Machine-learning estimates, not calculations

LaPd3 (100)/Zr9S2 (001) junction; ML-r2SCAN+rVV10; W_sep 4.23 J m-2
hexagonal MoTe2 (0001)/Bi2Se3 (0001) junction; ML-r2SCAN+rVV10; W_sep 0.26 J m-2
TaNi2 (110)/ThSe2 (001) junction; ML-r2SCAN+rVV10 (remark: this method failed a lab check: work of separation); W_sep 2.14 J m-2
Ag2F (01-11)/HfH2 (112) junction; ML-r2SCAN+rVV10; W_sep 2.51 J m-2
Ru (0001)/Mo5Ge3 (110) junction; ML-r2SCAN+rVV10; W_sep 4.56 J m-2
InP (110)/BaSnF6 (01-12) junction; ML-r2SCAN+rVV10; W_sep 0.4 J m-2
Cu3TaTe4 (100)/KZnF3 (110) junction; ML-r2SCAN+rVV10; W_sep 0.43 J m-2
P63/mmc Pm(0001) on Fm-3m LaP(100); ML-r2SCAN+rVV10 (remark: this method failed a lab check: work of separation); W_sep 1.81 J m-2
Pm-3m HoMg(110) on Fm-3m Rb2O(110); ML-r2SCAN+rVV10 (remark: this method failed a lab check: work of separation); W_sep 1.26 J m-2
RuSb2 (010)/Ba2ZnAs2 (110) junction; ML-r2SCAN+rVV10; W_sep 0.72 J m-2
SrPd5 (10-10)/LiGa (100) junction; ML-r2SCAN+rVV10; W_sep 3.42 J m-2
Cu15Si4 (100)/Ti5Si4 (001) junction; ML-r2SCAN+rVV10; W_sep 3.57 J m-2